Surrogate-model predictions

formula & functional & remark & work of separation [J/m²] \\
\hline
ScF$_{3}$ (110) with an Au (111) overlayer & surrogate r2SCAN+rVV10 & this method failed a lab check: work of separation & 0.3 \\
Im-3m Ta(100) on Fm-3m TaN(100) & surrogate r2SCAN+rVV10 & - & 2.9 \\